Surrogate-model predictions

ML-HSE06 run on monoclinic HfO2, Cu_i-K_i complex finished: Fermi-level-dependent binding energy at the conduction band's bottom = 0.31 eV
surrogate HSE06 run on diamond (C), Te in place of one C atom beside N at a C site finished: binding energy (Fermi level at the conduction band's bottom) = 2.86 eV
ML-HSE06 run on wurtzite AlN [P63mc], As at a site normally held by Al and Mn at an interstitial site on neighbouring sites finished: pair binding energy at total charge -2 = 1.53 eV
estimated HSE06 run on 4H-SiC, Pd on C's site next to Ti on Si's site finished: binding energy (positive if they attract) (Fermi level at mid-gap) = 0.92 eV
ML-predicted HSE06 run on silicon, substitutional P on the Si sublattice paired with a H atom at an interstitial site finished: binding energy for E_F pinned at the conduction band's bottom = 0.95 eV
ML-HSE06 run on m-ZrO2, Al on Zr's site next to interstitial Mn finished: fixed-charge binding energy for Al_Zr(-1) + Mn_i(+4) → Al_Zr–Mn_i(+3) = 2.09 eV
surrogate HSE06 run on wurtzite GaN [P63mc], V_N defect with the Li_i defect as its nearest neighbour finished: binding energy (positive if they attract) (v_N(0) + Li_i(+1) → v_N–Li_i(+1)) = 0.51 eV
ML-estimated HSE06 run on zinc-blende BAs, nearest-neighbor pair of a N_i interstitial and Mg on the B site finished: binding energy (positive if they attract) (Mg_B(-1) + N_i(-1) → Mg_B–N_i(-2)) = -0.33 eV